Values estimated by a neural network for possibly hypothetical materials.

compound; functional; interfacial energy per unit area (γ_int) [J/m²]
NiBi2 on 3C-SiC(110); ML-r2SCAN meta-GGA; 1.87
AlGaN₂(10-10) contacted by Zr₅Si₃; ML-r2SCAN meta-GGA; 0.75